an ML model of a learned potential gives a-Y-Al-Si-Ta-O (cation ratio Y:Al:Si:Ta = 43:30:21:6) a mass density ρ_m of 4.27 g/cm3.
ML-r²SCAN predicts that the iron germanide Fe13Ge3 (space group Amm2, no. 38) has a resistivity ρ at 300 K of 34.2 μΩ-cm.
ML-r²SCAN on a learned potential's paths gives Vac_Si migration in neodymium iron silicide NdFeSi2 (space group Cmcm, no. 63) (path: the easiest) a barrier height for migration of 1.30 eV.
ML-r²SCAN+rVV10 predicts that a (100) slab of calcium zirconium nitride CaZr3N4 (space group I4/mmm, no. 139) has an E_surf of 1.48 J/m^2.